# Values estimated by a neural network for materials that may not exist (not simulated directly)

According to ML-r2SCAN+rVV10 with HSE06 band edges, a film of C2/c YNbO₄(010) on P4₁2₁2 TeO₂(100) has a valence offset (film less substrate) of -1.2 eV. According to ML-r2SCAN, TaBiO₄ (Imm2) has an electronic permittivity by r2SCAN of 5.5. At the ML-r2SCAN level, the ZrOs₂/GaN(10-10) interface shows an interface energy of 1.1 J/m². According to ML-HSE06, Ca₉Sr₃Te₈Se₄ (P-62m) has a predicted band gap of 2.2 eV. At the ML-r2SCAN+rVV10 with HSE06 band edges level, Os(0001) on ZnO(11−20) (wurtzite structure) shows an electron barrier of 0.2 eV. At the ML-r2SCAN level, La4NpU3S12 (Pnma) shows a formation energy of -2.3 eV per atom. At the ML-r2SCAN+rVV10 level, I4₁md NbAs(001)/C2/m CoGe(100) (remark: this method failed a lab check) shows a work of separation of 4.1 J/m². According to ML-r2SCAN+rVV10, the (11-20) facet of YLuBa₃S₆ (R-3c) has a surface energy of 0.8 J/m². According to ML-r2SCAN+rVV10 with HSE06 band edges, S on N's site in PNF2 (Cmc21) (in the growth that favours it most) (remark: further charges may be stable) has a formation energy with Fermi level in mid gap of 2.3 eV. At the ML-r2SCAN level, Sn₆Cu₄Zr₃ (R-3m) shows a predicted band gap of 0.0 eV. According to ML-r2SCAN+rVV10, amorphous La90Fe10 oxynitride with 45% N (remark: a learned potential made the glass) has a formation energy of -2.5 eV/atom. At the ML-HSE06 level, SnZn₇Cu₁₆Ge₈S₃₂ (P-4) shows a predicted band gap of 1.6 eV.